| crystal | symmetry | theory | formation energy [eV/atom] |
|---|---|---|---|
| ZrPtSiAs | P4/nmm, No. 129 | ML-DFT (PBEsol) | -0.8 |